B₂Co₃Pr (P6/mmm, No. 191) by ML-DFT-PBEsol → room-temperature resistivity 21.7 uOhm cm
PdRh₃Sb₂ (P3̄c1, No. 165) by ML-DFT-PBEsol → room-temperature resistivity 24.1 uOhm cm